compound  theory  remark  electron Schottky barrier [eV]
cubic ThN(100) deposited on cubic BAs(110)  ML-r2SCAN+rVV10 with HSE06 band edges  this method failed a lab check  1.4
tetragonal MoSi2(001) deposited on tetragonal Ba4As2O(001)  ML-r2SCAN+rVV10 with HSE06 band edges  this method failed a lab check  0.4
Pm-3m LaSn3(111) on P42/nmc HfO2(101)  ML-r2SCAN+rVV10 with HSE06 band edges  this method failed a lab check  1.9
hexagonal MoC(10-10) deposited on cubic CoAl2O4(100)  ML-r2SCAN+rVV10 with HSE06 band edges  this method failed a lab check  2.7
α-Th(100) deposited on hexagonal CdS(10-10)  ML-r2SCAN+rVV10 with HSE06 band edges  this method failed a lab check  0.0
Pm-3m YPt3(110) on Cmm2 V2MoO8(010)  ML-r2SCAN+rVV10 with HSE06 band edges  this method failed a lab check  -0.1
hexagonal Nd(0001) deposited on cubic CaS(100), fit 2  ML-r2SCAN+rVV10 with HSE06 band edges  this method failed a lab check; 4f levels left out  0.3
L12 NbRh3(100) deposited on columbite MgNb2O6(110), fit 4  ML-r2SCAN+rVV10 with HSE06 band edges  this method failed a lab check  1.1
I4/mcm Ta2Ni(211) on P6322 BaAl2O4(10-10)  ML-r2SCAN+rVV10 with HSE06 band edges  this method failed a lab check  1.3
bcc Nb(110) deposited on cubic PbTe(111), fit 2  ML-r2SCAN+rVV10 with HSE06 band edges  this method failed a lab check  -0.4
Fm-3m Ni(100) on P4/nmm Ba2OTe(001)  ML-r2SCAN+rVV10 with HSE06 band edges  this method failed a lab check  0.1
tetragonal MnPd(110) deposited on chalcopyrite CuInTe2(103)  ML-r2SCAN+rVV10 with HSE06 band edges  this method failed a lab check  0.4
orthorhombic ZrSi(001) deposited on tetragonal SrO2(001)  ML-r2SCAN+rVV10 with HSE06 band edges  this method failed a lab check  2.7
cubic MgAu(111) deposited on rhombohedral CrI3(0001)  ML-r2SCAN+rVV10 with HSE06 band edges  this method failed a lab check  0.5
trigonal PtSe2(0001) deposited on layered antiperovskite Na4OI2(001)  ML-r2SCAN+rVV10 with HSE06 band edges  this method failed a lab check  2.9
rhombohedral Pt2Te3(0001) deposited on rhombohedral ZnGeO3(0001)  ML-r2SCAN+rVV10 with HSE06 band edges  this method failed a lab check  2.0
tetragonal TiAl3(001) deposited on orthorhombic SrSnO3(101), fit 2  ML-r2SCAN+rVV10 with HSE06 band edges  this method failed a lab check  -0.1
cubic RuAl(111) deposited on tetragonal Bi2O2Se(101)  ML-r2SCAN+rVV10 with HSE06 band edges  this method failed a lab check  -0.5
α-Al(110) deposited on cubic AgCl(100)  ML-r2SCAN+rVV10 with HSE06 band edges  this method failed a lab check  0.7
tetragonal CrO2(110) deposited on tetragonal KAgO(110), fit 2  ML-r2SCAN+rVV10 with HSE06 band edges  this method failed a lab check  2.2
tetragonal Nb4O5(201) deposited on half-Heusler YNiSb(100)  ML-r2SCAN+rVV10 with HSE06 band edges  this method failed a lab check  0.1
face-centered cubic Ag(100) deposited on hexagonal LaBr3(10-11)  ML-r2SCAN+rVV10 with HSE06 band edges  this method failed a lab check  1.1
tetragonal Pd4S(001) deposited on cubic Na2S(111)  ML-r2SCAN+rVV10 with HSE06 band edges  this method failed a lab check  1.1
TiSi2(010) (Cmcm) deposited on zircon-type CaCrO4(101)  ML-r2SCAN+rVV10 with HSE06 band edges  this method failed a lab check  0.2